ML-HSE06 gives Hg2CdO2 in R-3m a predicted VBM–CBM gap of 1.19 eV.
ML-HSE06 gives As1 Pt1 Te4 in I4$_{1}$md a predicted VBM–CBM gap of 0.00 eV.
ML-HSE06 gives Rb15ZnGa7As15 in C2/m a predicted VBM–CBM gap of 0.91 eV.
ML-HSE06 gives Mo3In2Ni4 in C2/c a predicted VBM–CBM gap of 0.00 eV.
ML-HSE06 gives Ba2TcSbO6 in C2/m a predicted VBM–CBM gap of 1.68 eV.
ML-HSE06 predicts that Ga1 In1 Mg1 S4 in I$\bar{4}$ has a predicted VBM–CBM gap of 3.39 eV.
ML-DD-RSH-CAM with spin-orbit coupling gives Nd2 Pd3 Rb6 Rh2 Te8 in I$\bar{4}$ (remark: 4f levels left out) a predicted VBM–CBM gap of 1.20 eV.
ML-HSE06 predicts that Ac1 Rb1 Te2 in Fm$\bar{3}$m has a predicted VBM–CBM gap of 2.42 eV.
ML-GW (G₀W₀@r2SCAN) gives Au1 Cs2 Cu1 O2 in P4$_{2}$/mnm a predicted VBM–CBM gap of 2.65 eV.
ML-DD-r2SCANH with spin-orbit coupling gives Ca2OI2 in C2/m a predicted VBM–CBM gap of 5.46 eV.
ML-HSE06 gives TiCuTe2 in Ibam a predicted VBM–CBM gap of 0.26 eV.
ML-HSE06+D3 gives PtGa2SiS6 in P42/m a predicted VBM–CBM gap of 2.60 eV.